# Surrogate-model predictions for possibly hypothetical materials (not calculations)

Formula & Space group & Theory & Static dielectric constant \\
\hline
CsIn(HPO$_4$)F$_2$ & C222$_1$ & ML-r2SCAN+U and HSE06 & 7.4 \\
MgHg$_2$N$_4$ & I4$_1$/amd & ML-r2SCAN+U and HSE06 & 10.2 \\
In(BrO3)3 & R-3 & ML-r2SCAN and r2SCAN+rVV10 & 7.4 \\
CaAl$_2$ZrO$_6$ & R3 & ML-r2SCAN meta-GGA & 15.4 \\
La$_4$Y$_2$Hg$_3$O$_{12}$ & P$\bar{3}$m1 & ML-r2SCAN+U, with PBEsol's ε∞ & 14.5 \\
Rb$_{16}$MgHg$_7$F$_{32}$ & Pmmm & ML-r2SCAN meta-GGA & 8.6 \\
Cs$_2$As$_2$Se$_3$ & C2/c & ML-r2SCAN and r2SCAN+rVV10 & 7.5 \\
Sr$_6$ScAl(BO$_3$)$_6$ & R$\bar{3}$ & ML-r2SCAN meta-GGA & 10.1 \\